{"formula": "NdYCd₄As₂Se₄", "sg": "R3m, no. 160", "xc": "ML-HSE06", "remark": "4f levels left out", "predicted energy band gap [eV]": 1.38}
{"formula": "PbZrGeO₅", "sg": "C2/c, no. 15", "xc": "ML-G0W0 with spin-orbit coupling", "predicted energy band gap [eV]": 4.74}
{"formula": "Ba7Sr2SeS8", "sg": "Immm", "xc": "ML-HSE06", "predicted energy band gap [eV]": 3.07}
{"formula": "ZnInAl2As3S", "sg": "Pm", "xc": "ML-HSE06", "predicted energy band gap [eV]": 1.84}
{"formula": "SiAg₆Ge₃I₇Cl₂", "sg": "P-1, no. 2", "xc": "ML-HSE06", "predicted energy band gap [eV]": 1.30}
{"formula": "Cu₂ScCTe₄", "sg": "I-4, no. 82", "xc": "ML-HSE06", "predicted energy band gap [eV]": 0.00}
{"formula": "InSnF₃", "sg": "Cm, no. 8", "xc": "ML-HSE06", "predicted energy band gap [eV]": 2.55}
{"formula": "SnC2Sb3", "sg": "P3m1", "xc": "ML-HSE06", "predicted energy band gap [eV]": 0.00}
{"formula": "Mn₂Al₃V₂Ag₃Ge₂B₄", "sg": "P3m1, no. 156", "xc": "ML-HSE06", "predicted energy band gap [eV]": 0.00}
{"formula": "Ba₄Zn₃CoAgO₃", "sg": "Imm2, no. 44", "xc": "ML-HSE06", "predicted energy band gap [eV]": 0.00}
{"formula": "Zn₂Fe₂GeS₃O₁₂", "sg": "P6₃mc, no. 186", "xc": "ML-HSE06", "predicted energy band gap [eV]": 3.42}
{"formula": "K₂ThSnTe₄", "sg": "P2/m, no. 10", "xc": "ML-HSE06", "predicted energy band gap [eV]": 1.39}
{"formula": "Cu₂BeRe₆Te₃S₈", "sg": "C2/c, no. 15", "xc": "ML-HSE06", "predicted energy band gap [eV]": 1.65}
{"formula": "AlTi₂PO₈", "sg": "C222, no. 21", "xc": "ML-HSE06", "predicted energy band gap [eV]": 3.94}
{"formula": "BaAl₂ON₂", "sg": "Pca2₁, no. 29", "xc": "ML-HSE06", "predicted energy band gap [eV]": 3.59}
{"formula": "CsRbPa₂As₂P₂", "sg": "Cc, no. 9", "xc": "ML-G0W0 with spin-orbit coupling", "predicted energy band gap [eV]": 1.56}
{"formula": "Sr₂CaAl₂Ga₄Si₂Sn₄", "sg": "P6₃/mmc, no. 194", "xc": "ML-HSE06", "predicted energy band gap [eV]": 0.00}
{"formula": "RbCaClF2", "sg": "P4mm", "xc": "ML-HSE06", "predicted energy band gap [eV]": 7.03}
{"formula": "Cu₂C₅NH₄SBr", "sg": "Pc, no. 7", "xc": "ML-HSE06", "predicted energy band gap [eV]": 2.46}
{"formula": "BiMnSbSe₂S₂", "sg": "P2₁, no. 4", "xc": "ML-GW (G0W0@HSE06)", "predicted energy band gap [eV]": 1.71}
{"formula": "AgGaAs₂S₆", "sg": "P-31c, no. 163", "xc": "ML-HSE06+D3", "predicted energy band gap [eV]": 1.87}
{"formula": "Na₂Ga₂S₃", "sg": "C2/m, no. 12", "xc": "ML-HSE06 with spin-orbit coupling", "predicted energy band gap [eV]": 2.84}
{"formula": "Sr₂ThMn₅P₂N₅", "sg": "P-3m1, no. 164", "xc": "ML-HSE06", "predicted energy band gap [eV]": 0.00}
{"formula": "InCu₃Fe₄O₁₂", "sg": "Im-3, no. 204", "xc": "ML-HSE06", "predicted energy band gap [eV]": 2.04}